- film of La5Si3 on diamond(110): ML-r²SCAN with HSE06 band edges (remark: this method failed a lab check) Schottky barrier Φn 4.10 eV
- tetragonal silver cadmium indium selenide (AgCd2InSe4) in #121, neutral Ag-site vacancy, under silver-rich conditions: ML-r²SCAN+rVV10 formation enthalpy 0.94 eV
- perovskite CaSnO3(001) grown on post-perovskite CaPtO3(001): ML-r²SCAN+rVV10 (remark: this method failed a lab check) interface separation energy 1.98 J/m2
- trigonal lithium zirconium nitride in #164: ML-r2SCAN G 124 GPa
- rhombohedral InSe(0001) grown on rock-salt MgO(100): ML-r²SCAN+rVV10 (remark: this method failed a lab check) interface separation energy 0.32 J/m2
- Ba4MnTaN6 in P-1, (-122) surface: ML-RPBE RPBE ΔE_ads(*H) -0.63 eV
- Y6NiIn2 in P-62m: ML-r2SCAN plasma frequency 2.62 eV
- TaCoRuAl in F-43m, (110) surface: ML-r2SCAN surface energy γ 2.54 J/m2
- amorphous As7Sb13Te80: ML-HSE06 (remark: a learned potential made the glass) predicted band gap Eg excluding band-tail states 1.10 eV
- monoclinic Hf2O11Si2Sn2Zr2 in #7, absolute temperature 300 K: ML-r2SCAN monoisotopic lattice thermal conductivity 3.6 W/m·K
- cubic mercury indium oxide (HgIn8O8) in #225, (110) facet: ML-PBEsol surface energy γ 0.52 J/m2
- ZrO2-Nb2O5-SiO2 glass (23.5 mol% Nb2O5 and 17.3 mol% SiO2, balance ZrO2): ML-r²SCAN+rVV10 (remark: a learned potential made the glass) Young's modulus E 98 GPa
- SnPO3F in P21/c, As on O's site: ML-r²SCAN+rVV10 with HSE06 band edges (remark: further charges may be stable) acceptor ionization energy (0/-) 1.82 eV
- Sb51Se18S17Ge14 glass: ML-r²SCAN+rVV10 (remark: a learned potential made the glass) ρ 5.20 g/cc
- orthorhombic Ca-Ni-Rh compound Ca3Ni2Rh3 in #71: ML-r2SCAN plasma frequency 3.63 eV
- Ac2NiMnO6 in C2/c: ML-r²SCAN+U mh 0.91 m₀
- rhombohedral calcium palladium boride (CaPd3B) in #160, (11-20) facet: ML-r2SCAN vacuum work function 3.84 eV
- cubic HfO2(111) grown on rhombohedral Al4C3(0001): ML-r²SCAN+rVV10 (remark: this method failed a lab check) interface separation energy 0.96 J/m2
- monoclinic Ca3F16Hg3Se2 in #14: ML-r²SCAN+rVV10 effective mass of electrons 1.57 m₀
- amorphous Si90Ta10 oxynitride with 34% N: ML-HSE06 (remark: a learned potential made the glass) predicted gap with tail states 3.46 eV
- monoclinic ordered Ba2PI0.25Br0.75O4 in #14: ML-r2SCAN εs 11.3
- monoclinic FNpS2Tl in #11: ML-r²SCAN+rVV10 heat of formation -1.97 eV per atom
- 1L-SnO/Mo(110): ML-r²SCAN+rVV10 energy per unit area to separate the interface into unrelaxed slabs 1.73 J/m2
- (Eu,Ag)Ox-inserted amorphous SiO2/HfO2 (inserted cations: 75% Eu, 25% Ag): ML-r2SCAN (remark: a learned potential made the glass; this method failed a lab check; the HfO2 is largely crystalline) threshold voltage shift -0.689 V